Estimated by a model fitted to DFT

ML-estimated r2SCAN+rVV10 gives the cubic CoSi$_{2}$(110)/orthorhombic Ru$_{2}$Si(100) interface a work of separation of 4.5 J/m².
ML-estimated r2SCAN+rVV10 gives Im-3m Li(110) on P6/mmm LaCu2(0001) a work of separation of 1.85 J/m².
ML-estimated r2SCAN+rVV10 gives the hexagonal MoC(11$\bar{2}$0)/cubic RuAl(110) interface a work of separation of 4.23 J/m².
ML-estimated r2SCAN+rVV10 predicts that the hexagonal InN(10$\bar{1}$0)/cubic CuCl(110) interface has a work of separation of 0.93 J/m².
ML-estimated r2SCAN+rVV10 predicts that the rhombohedral Bi$_{2}$GeTe$_{4}$(0001)/hexagonal MoSe$_{2}$(0001) interface has a work of separation of 0.25 J/m².
ML-estimated r2SCAN+rVV10 predicts that the tetragonal CoPt(100)/TiSi$_{2}$(021) [Cmcm] interface has a work of separation of 4.71 J/m².
ML-estimated r2SCAN+rVV10 predicts that Fm-3m CeO2(111) on Pbcn AlTaO4(010) has a work of separation of 1.13 J/m².
ML-estimated r2SCAN+rVV10 gives the orthorhombic LaRh(010)/hexagonal MoP(10$\bar{1}$0) interface a work of separation of 2.51 J/m².
ML-estimated r2SCAN+rVV10 gives the marcasite-type NiSb$_{2}$(101)/orthorhombic Cu$_{2}$SnTe$_{3}$(010) interface a work of separation of 0.77 J/m².
ML-estimated r2SCAN+rVV10 predicts that the cubic RbBr(100)/cubic SrTiO$_{3}$(100) interface has a work of separation of 0.43 J/m².
ML-estimated r2SCAN+rVV10 gives the orthorhombic ScGe$_{2}$(001)/cubic Ca(110) interface a work of separation of 1.97 J/m².
ML-estimated r2SCAN+rVV10 gives the tetragonal BaSrTi$_{2}$O$_{6}$(110) [perovskite (100)]/cubic SrZrO$_{3}$(100) interface a work of separation of 3.15 J/m².
ML-estimated r2SCAN+rVV10 predicts that the monoclinic Nb$_{2}$Se$_{3}$(10$\bar{1}$)/trigonal SrZn$_{2}$P$_{2}$(0001) interface (remark: this method failed a lab check: work of separation) has a work of separation of 0.5 J/m².
ML-estimated r2SCAN+rVV10 gives the orthorhombic RuB$_{2}$(001)/FeB-type TiB(210) interface a work of separation of 4.36 J/m².
ML-estimated r2SCAN+rVV10 predicts that the hexagonal Nb$_{2}$AlC(0001)/rhombohedral SrSn$_{2}$As$_{2}$(0001) interface has a work of separation of 1.97 J/m².
ML-estimated r2SCAN+rVV10 gives the cubic Ir(110)/hexagonal TaB$_{2}$(10$\bar{1}$1) interface a work of separation of 4.55 J/m².
ML-estimated r2SCAN+rVV10 predicts that the tetragonal TaO$_{2}$(101)/cubic NdB$_{6}$(111) interface has a work of separation of 1.87 J/m².
ML-estimated r2SCAN+rVV10 gives the tetragonal Y$_{2}$BiO$_{2}$(103)/body-centered cubic Li(110) interface a work of separation of 1.21 J/m².
ML-estimated r2SCAN+rVV10 gives the cubic KMgF$_{3}$(110)/cubic GaAs(110) interface a work of separation of 0.79 J/m².
ML-estimated r2SCAN+rVV10 gives the zircon-type HfSiO$_{4}$(100)/trigonal Mg$_{3}$Sb$_{2}$(0001) interface a work of separation of 0.83 J/m².
ML-estimated r2SCAN+rVV10 gives Fm-3m ScSe(100) on C2/m CuAl(001) a work of separation of 1.63 J/m².
ML-estimated r2SCAN+rVV10 predicts that YB$_{2}$(10$\bar{1}$1) covered by Sr(111) (remark: this method has passed no lab check, and failed one on pairs that react) has a work of separation of 1.37 J/m².
ML-estimated r2SCAN+rVV10 gives the monoclinic Ni$_{3}$Sn$_{4}$(001)/hexagonal Cr$_{2}$AlC(0001) interface a work of separation of 3.64 J/m².
ML-estimated r2SCAN+rVV10 predicts that the orthorhombic FeAl$_{6}$(001)/cubic Li$_{2}$Te(110) interface (remark: this method failed a lab check: work of separation) has a work of separation of 0.63 J/m².